Machine-learning estimates, not calculations

| compound | method | remark | ideal work of separation [J/m²] |
|---|---|---|---|
| film of calcium monophosphide (10-10) (P-62m) on thorium oxysulfide (001) (P4/nmm) | ML-r²SCAN+rVV10 | - | 0.9 |
| film of VIr3(100) (Pm-3m) on CuRhO2(01-12) (R-3m) | ML-r²SCAN+rVV10 | this method failed a lab check: work of separation | 3.8 |
| I4/m Zr5Te4(100) on P21/m ZrTe3(10-1) | ML-r²SCAN+rVV10 | - | 0.8 |
| film of magnesium(0001) (P63/mmc) on BaAl2Te4(100) (P4/nbm) | ML-r²SCAN+rVV10 | this method failed a lab check: work of separation | 0.3 |
| film of CaAg(111) (Cmcm) on lithium(100) (Im-3m) | ML-r²SCAN+rVV10 | - | 1.1 |
| film of ThRh3(110) (Pm-3m) on PtSn(10-11) (P63/mmc) | ML-r²SCAN+rVV10 | - | 3.5 |
| film of boron phosphide (110) (F-43m) on barium disilicate (100) (Pnma) | ML-r²SCAN+rVV10 | - | 0.3 |
| V-terminated SrVO3(001)/AgMg(110) interface | ML-r²SCAN+rVV10 | this method has passed no lab check, and failed one on pairs that react | 1.3 |
| film of MgPd(100) (Pm-3m) on Ti8Se3(20-1) (C2/m) | ML-r²SCAN+rVV10 | - | 4 |
| film of diiron boride (211) (I4/mcm) on cesium bromide (110) (Pm-3m) | ML-r²SCAN+rVV10 | this method failed a lab check: work of separation | 0.4 |
| film of ditantalum silicide (101) (I4/mcm) on hafnium oxide (001) (Pbca) | ML-r²SCAN+rVV10 | this method failed a lab check: work of separation | 2.2 |
| film of Pt2Te3(0001) (R-3m) on strontium zinc oxide (001) (Pnma) | ML-r²SCAN+rVV10 | this method failed a lab check: work of separation | 0.6 |
| film of zirconium monosilicide (010) (Cmcm) on Gd3GaO6(110) (Cmc21) | ML-r²SCAN+rVV10 | this method failed a lab check: work of separation | 0.8 |
| film of magnesium sulfide (100) (Fm-3m) on Ba2ZrO4(001) (I4/mmm) | ML-r²SCAN+rVV10 | - | 0.5 |
| film of ScRh3(100) (Pm-3m) on silver gallium sulfide (101) (I-42d) | ML-r²SCAN+rVV10 | this method failed a lab check: work of separation | 2.4 |
| film of PaAs(100) (Fm-3m) on dirhodium phosphide (110) (Fm-3m) | ML-r²SCAN+rVV10 | - | 2.7 |
| film of zinc germanium phosphide (110) (I-42d) on gallium oxide (01-12) (R-3c) | ML-r²SCAN+rVV10 | - | 0.9 |
| film of lanthanum oxysulfide (0001) (P-3m1) on strontium nitride bromide (0001) (R-3m) | ML-r²SCAN+rVV10 | - | 0.3 |
| film of diyttrium carbide (10-14) (R-3m) on HgIn(01-12) (R-3m) | ML-r²SCAN+rVV10 | - | 1.8 |
| F-43m AlP(111)A on F-43m ZnS(111)B | ML-r²SCAN+rVV10 | - | 2.4 |
| film of ditantalum nitride (11-2-1) (P-31m) on pentatungsten trisilicide (101) (I4/mcm) | ML-r²SCAN+rVV10 | - | 4.7 |
| film of zinc silicon nitride (120) (Pna21) on Ca4As2O(001) (I4/mmm) | ML-r²SCAN+rVV10 | - | 1.3 |
| P6/mmm LaGa2(0001) on F-43m GaP(111)B | ML-r²SCAN+rVV10 | this method failed a lab check: work of separation | 2.5 |
| film of Cu3Al(021) (Pmmn) on TiAlN2(110) (P4/mmm) [rock salt (100)] | ML-r²SCAN+rVV10 | - | 1.6 |